ML estimates for real and hypothetical materials.

When Ga₆Al₂Rb₄I₈BrCl₃ in C2 is calculated with ML-r²SCAN+rVV10, the predicted bandgap energy is 1.69 eV. We ran ML-DFT (r2SCAN) on AlTaTi₂C in P4/mmm and found that its predicted bandgap energy is 0.00 eV.